| Compound | Space group | Case | Functional | Remark | Defect formation enthalpy with the Fermi energy at midgap [eV] |
|---|---|---|---|---|---|
| tetragonal barium zincate | I41/amd | Ba on the Zn site (BaZn), at the defect's most favorable μ limit | ML-r2SCAN with HSE06 band edges | further charges may be stable | 2.42 |
| BaF2 | Pnma | Mg on Ba's site, in the growth that favours it most | ML-r2SCAN with HSE06 band edges | further charges may be stable | 1.29 |